Q: What does ML-r2SCAN+rVV10 give for yttrium silver tin selenide (YAgSnSe3) (space group P3m1, No. 156)?
A: The formation energy is -1.0 eV per atom.

Task: estimate the ML-r2SCAN+rVV10 with HSE06 band edges result for the Ni(100)–1L-PbI2 interface (remark: this method failed a lab check).
Answer: electron barrier 1.0 eV

Q: What does ML-r2SCAN+rVV10 give for the (010) facet of Rb7H5Se (space group Cmcm, No. 63)?
A: The ionization potential is 3.2 eV.

Task: estimate the ML-r2SCAN+U result for Cu2HfCa6PoO13 (space group Pnma, No. 62).
Answer: hole mass 3.0 m_e

Q: What does ML-r²SCAN give for Hg dissolved in Al at 450 K?
A: The free energy of segregation to grain boundaries is -0.4 eV.

Q: What does ML-r²SCAN give for Fe2Ni6P (space group P-1)?
A: The mean linear thermal expansion at 300 K is 12 ppm/K.

Task: estimate the ML-HSE result for CoPrTeO6 (space group P312, No. 149).
Answer: electronic permittivity 4.0

Task: estimate the ML-r²SCAN result for strontium calcium telluride (SrCa4Te5) (space group C2/m, No. 12) (remark: without LO-TO splitting).
Answer: highest zone-center phonon frequency 201 cm⁻¹

Q: What does ML-r²SCAN give for lanthanum gold oxide (LaAuO3) (space group Pna21, No. 33)?
A: The mean electron effective mass is 4 electron masses.

Q: What does ML-r2SCAN+rVV10 give for a film of cubic RhSi(110) on cubic LiGa(111) (remark: this method failed a lab check)?
A: The work of separation is 1.8 J/m².

Q: What does ML-r²SCAN give for TiSn2Se3 (space group P1) (remark: without LO-TO splitting)?
A: The highest zone-center phonon frequency is 267 cm⁻¹.

Q: What does ML-RPBE give for the (110) facet of titanium niobium nitride (TiNb4N3) (space group Im-3m, No. 229)?
A: The adsorption energy of OOH by RPBE is 1.9 eV.

Task: estimate the ML-HSE result for an Al dopant on a Zn site (AlZn) in magnesium zinc oxide (MgZnO2) (space group R-3m, No. 166) (remark: further charges may be stable).
Answer: transition level above valence band (+1/0) 4.5 eV

Q: What does ML-HSE06 + spin-orbit coupling give for GaSb/In0.125Al0.1875Ga0.6875As0.125Sb0.875 on InAs(110) (remark: this method failed a lab check)?
A: The electron barrier from the first layer into the second is 0.0 eV.

Task: estimate the ML-r2SCAN+rVV10 result for a film of orthorhombic OsP2(101) on rhombohedral InGaZnO4(11-20) (remark: this method failed a lab check).
Answer: work of separation 1.7 J/m²

Q: What does ML-r2SCAN+rVV10 give for monolayer MoSi2N4 on NbS2?
A: The unrelaxed work of separation is 0.3 J/m².

Q: What does ML-HSE give for SnGaAgTeS3 (space group C2/m, No. 12)?
A: The formation energy is -0.4 eV per atom.

Q: What does ML-r2SCAN+rVV10 give for C12H13N3O5 (space group P-1)?
A: The formation energy is -0.3 eV per atom.

Q: What does ML-r2SCAN+rVV10 with HSE06 band edges give for the Ni(100)–1L-MoSSe (S side down) interface (remark: this method failed a lab check)?
A: The electron barrier is 0.7 eV.

Q: What does ML-r2SCAN with HSE06 band edges give for a Ga vacancy defect (VGa) in gallium sulfide (Ga2S3) (space group P321, No. 150) (remark: further charges may be stable)?
A: The transition level above valence band (0/-1) is 0.9 eV.

Q: What does ML-r2SCAN+rVV10 give for glassy Zr0.59Hf0.28La0.13O1.94 (remark: a learned potential made the glass)?
A: The formation energy is -3.7 eV/atom.

Task: estimate the ML-r2SCAN+D3 result for amorphous Ge44As11Te38S7 (remark: a learned potential made the glass).
Answer: estimated gap without tail states 1.0 eV

Q: What does ML-r2SCAN+rVV10 give for monolayer Sb2Te3 on Bi(01-12)?
A: The unrelaxed work of separation is 0.4 J/m².

Task: estimate the ML model of the study of adsorption in HSE06+D4 (starting from r2SCAN's structures) result for the (20-1) facet of molybdenum niobium oxide (MoNbO4) (space group P21/c, No. 14).
Answer: adsorption energy of CO by HSE06+D4 -1.1 eV